Task: estimate the ML-DFT (r2SCAN) result for GaGdS$_{3}$ [Pnma] (at 300 kelvin).
Answer: isotopically pure lattice thermal conductivity 2.51 W/(m·K)

Task: estimate the ML-DFT (r2SCAN) result for IrPt$_{5}$ [P-3m1].
Answer: electron-phonon resistivity at 300 K 16.2 micro-ohm cm